Learned estimates of DFT results for real and hypothetical materials (not calculations):

formula & space group & system & method & result \\
\hline
H$_{26}$C$_{27}$Br$_{2}$N$_{4}$O$_{4}$ & No. 40 & - & ML-r2SCAN+rVV10 & hole mass 9.8 m_e \\
Sr$_{7}$MnI$_{2}$BrN$_{5}$ & No. 164 & carriers: holes & ML-HSE06 with spin-orbit coupling where it matters, averaged at 300 K, over all directions & mean hole mass in HSE06 11.5 mₑ \\
BaAl$_{3}$H$_{2}$F$_{13}$ & No. 71 & - & ML-DFT-r2SCAN & hole mass 8.9 m_e \\
Rb$_{6}$TlBr$_{2}$Cl$_{3}$ & No. 1 & - & ML-r2SCAN+rVV10 & hole mass 3.5 m_e \\